crystal	space group	theory	remark	result
amorphous As54Al23Ta23 oxide	-	an ML model of a learned potential	-	ρ<sub>mass</sub> 4.2 g/cm³
Hf2Nb2CoMo2N7	P63/mcm	ML-r2SCAN	-	ΔH<sub>f</sub> -1.1 eV per atom
InAs/In<sub>x</sub>Al<sub>1−x</sub>P (x = 0.6875) heterojunction, coherently strained to (001)-oriented GaSb	-	ML-HSE06+SOC	this method failed a lab check	E<sub>c</sub>(In<sub>0.6875</sub>Al<sub>0.3125</sub>P) - E<sub>c</sub>(InAs) 0.8 eV
ZrOs/c-BN(001) metal-semiconductor junction	-	ML-r2SCAN with HSE06 band edges	this method failed a lab check	barrier height Φ<sub>Bn</sub> 3.4 eV
La4Rh7As6	Im-3m	ML-r2SCAN	-	ΔH<sub>f</sub> -1.0 eV per atom
amorphous Al58Si30Hf12 oxynitride with 49% N	-	ML-r2SCAN+rVV10	a learned potential made the glass	formation energy -2.2 eV per atom
CdTe/Hg<sub>0.6875</sub>Cd<sub>0.3125</sub>S<sub>0.125</sub>Se<sub>0.0625</sub>Te<sub>0.8125</sub> heterojunction, coherently strained to (001)-oriented CdTe	-	ML-HSE06+SOC	this method failed a lab check	E<sub>c</sub>(Hg<sub>0.6875</sub>Cd<sub>0.3125</sub>S<sub>0.125</sub>Se<sub>0.0625</sub>Te<sub>0.8125</sub>) - E<sub>c</sub>(CdTe) -1.0 eV
GdTlPo<sub>2</sub>	R-3m, no. 166	ML-r2SCAN+rVV10	without LO-TO splitting	maximum zone-center phonon frequency (no LO-TO splitting) 122 cm-1